Calculated results with some random noise added

| Crystal | Symmetry | Case | Method | Remark | Result |
|---|---|---|---|---|---|
| bulk hexagonal BN | - | single Mg atom replacing B immediately neighbouring N substituting for B | approximate HSE06 | - | binding energy (positive if they attract) (Mg_B(0) + N_B(+1) → Mg_B–N_B(+1)) 2.11 eV |
| hexagonal La2O3 | P-3m1 | Si on La's site next to a vacancy of La | approximate HSE06 | the host may rearrange around Si_La–v_La(+1); Si_La–v_La can rearrange into a lower defect; the host may rearrange around v_La(0) | binding energy (positive if they attract) (Si_La(+1) + v_La(0) → Si_La–v_La(+1)) 0.46 eV |
| monoclinic HfO2 | - | N_O-Ti_Hf complex | approximate HSE06 | - | reaction energy gain for N_O(-1) + Ti_Hf(-1) → N_O–Ti_Hf(-2) -0.12 eV |
| zinc-blende BAs | - | Si_As substitution beside Be at a B site | approximate HSE06 | - | binding energy (attraction positive) for Be_B(-1) + Si_As(-1) + h⁺ → Be_B–Si_As(-1) -0.42 eV |
| β-Si3N4 | - | complex of carbon substituting for silicon and hafnium in place of one silicon atom | approximate HSE06 | - | -1/-2 level relative to the VBM 4.24 eV |
| wurtzite AlN | P63mc | interstitial H atom next to Y substituting for Al | approximate HSE06 | - | energy gain upon Y_Al(0) + H_i(+1) → Y_Al–H_i(+1) 0.97 eV |
| monoclinic ZrO2 | - | lanthanum replacing a zirconium atom paired with a H_i interstitial | approximate HSE06 | - | energy released by the reaction La_Zr(-1) + H_i(-1) → La_Zr–H_i(-2) -0.08 eV |
| alpha-quartz GeO2 | P3121 | 1NN complex of Al at a site normally held by Ge with a single O vacancy | approximate HSE06 | - | energy lowering upon pairing, Al_Ge(-1) + v_O(+1) → Al_Ge–v_O(0) 1.55 eV |
| ZB InP | - | S on P's site next to Se on P's site | approximate HSE06 | - | binding energy in the neutral charge state -0.12 eV |
| α-Al2O3 | - | 1NN complex of one Zr atom in place of a host Al atom with Ge on the Al sublattice | approximate HSE06 | - | reaction energy gain for Ge_Al(-1) + Zr_Al(0) → Ge_Al–Zr_Al(-1) 1.17 eV |
| 4H-SiC | - | substitutional Cl on the C site as a nearest neighbour of the H_i defect | approximate HSE06 | - | transition level above valence band (+2/+1) 1.98 eV |
| alpha-quartz SiO2 | - | one Li atom in an interstitial position and C substituting for O on neighbouring sites | approximate HSE06 | C_O–Li_i(+1) is lower with its parts further apart | defect-pair binding energy for C_O(0) + Li_i(+1) → C_O–Li_i(+1) -0.25 eV |
| wurtzite GaN | - | interstitial N atom with Ge occupying one Ga site as its nearest neighbour | approximate HSE06 | - | energy gain upon Ge_Ga(+1) + N_i(-1) → Ge_Ga–N_i(0) 0.88 eV |
| CaF2 | Fm-3m | nearest-neighbour pair of Y at a site normally held by Ca and one Y atom in place of a host Ca atom | approximate HSE06 | the host may rearrange around Y_Ca–Y_Ca(0); the host may rearrange around Y_Ca(-1) | binding energy for Y_Ca(-1) + Y_Ca(+1) → Y_Ca–Y_Ca(0) 1.03 eV |
| zinc-blende GaP | F-43m | S on P's site next to a vacancy of P | approximate HSE06 | the host may rearrange around S_P–v_P(0); S_P–v_P can rearrange into a lower defect; v_P can rearrange into a lower defect | neutral binding energy 2.27 eV |
| TiO2 | - | +1 state of Br_int, rutile | approximate r2SCAN | - | migration barrier (in all three dimensions) 0.89 eV |